# Output of a DFT surrogate for materials that may not exist (not simulated directly)

[ML-r2SCAN meta-GGA] trigonal LaMg6Ta5Os (P3m1): ratio of absorption cross-section to particle volume for a small sphere suspended in water at wavelengths of 400 to 700 nm = 15.4 μm²/μm³
[ML-r²SCAN+rVV10] trigonal BaPIn2Sb2 (P-3m1): ratio of absorption cross-section to particle volume for a small sphere suspended in water at wavelengths of 400 to 700 nm = 11.2 μm²/μm³
[ML-r2SCAN meta-GGA] orthorhombic SmCoN2 (Amm2): ratio of absorption cross-section to particle volume for a small sphere suspended in water at wavelengths of 400 to 700 nm = 14.5 μm²/μm³
[ML-r2SCAN meta-GGA] rhombohedral Al4Ta (R-3m): ratio of absorption cross-section to particle volume for a small sphere suspended in water at wavelengths of 400 to 700 nm = 9.01 μm²/μm³
[ML-r2SCAN meta-GGA] tetragonal Y3Sc9Mg3As2 (I4mm): ratio of absorption cross-section to particle volume for a small sphere suspended in water at wavelengths of 400 to 700 nm = 22.2 μm²/μm³
[ML-r2SCAN meta-GGA] monoclinic CaRuB4 (C2/m): ratio of absorption cross-section to particle volume for a small sphere suspended in water at wavelengths of 400 to 700 nm = 12.2 μm²/μm³
[ML-r2SCAN meta-GGA] La2AuIn8 (P63/mmc): ratio of absorption cross-section to particle volume for a small sphere suspended in water at wavelengths of 400 to 700 nm = 14.0 μm²/μm³
[ML-r2SCAN meta-GGA] monoclinic Sr2Pt3CaGe4 (Cm): ratio of absorption cross-section to particle volume for a small sphere suspended in water at wavelengths of 400 to 700 nm = 24.2 μm²/μm³
[ML-r2SCAN meta-GGA] orthorhombic Fe8PtIn2 (Immm): ratio of absorption cross-section to particle volume for a small sphere suspended in water at wavelengths of 400 to 700 nm = 16.9 μm²/μm³
[ML-r2SCAN meta-GGA] tetragonal Y2IrPdC (P4/mmm): ratio of absorption cross-section to particle volume for a small sphere suspended in water at wavelengths of 400 to 700 nm = 20.8 μm²/μm³
[ML-r2SCAN meta-GGA] rhombohedral Ba2Ir7 (R-3m): ratio of absorption cross-section to particle volume for a small sphere suspended in water at wavelengths of 400 to 700 nm = 12.8 μm²/μm³
[ML-r2SCAN meta-GGA] trigonal Ti6Al2N (P-3m1): ratio of absorption cross-section to particle volume for a small sphere suspended in water at wavelengths of 400 to 700 nm = 14.6 μm²/μm³
[ML-r2SCAN meta-GGA] orthorhombic YHf3Mg2Ta3V (Amm2): ratio of absorption cross-section to particle volume for a small sphere suspended in water at wavelengths of 400 to 700 nm = 15.2 μm²/μm³
[ML-r2SCAN meta-GGA] cubic YCu4Au (F-43m): ratio of absorption cross-section to particle volume for a small sphere suspended in water at wavelengths of 400 to 700 nm = 15.7 μm²/μm³
[ML-r2SCAN meta-GGA] monoclinic Hf4O2SbSe (C2): ratio of absorption cross-section to particle volume for a small sphere suspended in water at wavelengths of 400 to 700 nm = 15.6 μm²/μm³
[ML-r2SCAN meta-GGA] tetragonal ScAl2Ge2 (P4/nmm): ratio of absorption cross-section to particle volume for a small sphere suspended in water at wavelengths of 400 to 700 nm = 10.2 μm²/μm³
[ML-r2SCAN meta-GGA] cubic Na12Mg3Si4 (I-43d): ratio of absorption cross-section to particle volume for a small sphere suspended in water at wavelengths of 400 to 700 nm = 16.8 μm²/μm³
[ML-r2SCAN meta-GGA] hexagonal ThNiSn (P63/mmc): ratio of absorption cross-section to particle volume for a small sphere suspended in water at wavelengths of 400 to 700 nm = 14.6 μm²/μm³
[ML-r2SCAN meta-GGA] monoclinic NiRu2Al3 (Pc): ratio of absorption cross-section to particle volume for a small sphere suspended in water at wavelengths of 400 to 700 nm = 18.2 μm²/μm³
[ML-r2SCAN meta-GGA] CaPdSi3 (P2/m): ratio of absorption cross-section to particle volume for a small sphere suspended in water at wavelengths of 400 to 700 nm = 14.3 μm²/μm³
[ML-r2SCAN meta-GGA] Sc2Rh2In3Au (P4/mmm): ratio of absorption cross-section to particle volume for a small sphere suspended in water at wavelengths of 400 to 700 nm = 17.5 μm²/μm³
[ML-r2SCAN meta-GGA] hexagonal Ag6AuAs4 (P-6m2): ratio of absorption cross-section to particle volume for a small sphere suspended in water at wavelengths of 400 to 700 nm = 17.1 μm²/μm³
[ML-r2SCAN meta-GGA] monoclinic HfSn11Al (C2/m): ratio of absorption cross-section to particle volume for a small sphere suspended in water at wavelengths of 400 to 700 nm = 7.81 μm²/μm³
[ML-r²SCAN+rVV10] monoclinic LaY2TiBi4 (P2/m): ratio of absorption cross-section to particle volume for a small sphere suspended in water at wavelengths of 400 to 700 nm = 12.0 μm²/μm³
[ML-r2SCAN meta-GGA] Sc6Si2O3S (Pm): ratio of absorption cross-section to particle volume for a small sphere suspended in water at wavelengths of 400 to 700 nm = 18.3 μm²/μm³
[ML-r2SCAN meta-GGA] SrPd2Ga2C2 (R-3m): ratio of absorption cross-section to particle volume for a small sphere suspended in water at wavelengths of 400 to 700 nm = 21.9 μm²/μm³
[ML-r2SCAN meta-GGA] orthorhombic ordered Hf0.5Ti1.5Ga (Pmc21): ratio of absorption cross-section to particle volume for a small sphere suspended in water at wavelengths of 400 to 700 nm = 14.2 μm²/μm³
[ML-r²SCAN+rVV10] Ba2Li2MgZn4Sn2Bi2 (P21/m): ratio of absorption cross-section to particle volume for a small sphere suspended in water at wavelengths of 400 to 700 nm = 11.1 μm²/μm³
[ML-r2SCAN meta-GGA] Sc2Ir2Zn (Immm): ratio of absorption cross-section to particle volume for a small sphere suspended in water at wavelengths of 400 to 700 nm = 13.5 μm²/μm³
[ML-r2SCAN meta-GGA] Sc3Ru2Mg4 (C2/m): ratio of absorption cross-section to particle volume for a small sphere suspended in water at wavelengths of 400 to 700 nm = 15.9 μm²/μm³
[ML-r2SCAN meta-GGA] cubic Sr3Pd4Sb4 (I-43m): ratio of absorption cross-section to particle volume for a small sphere suspended in water at wavelengths of 400 to 700 nm = 20.1 μm²/μm³
[ML-r2SCAN meta-GGA] tetragonal RbBa2Sr5Zn3Ru4Pt2 (I4/mmm): ratio of absorption cross-section to particle volume for a small sphere suspended in water at wavelengths of 400 to 700 nm = 21.7 μm²/μm³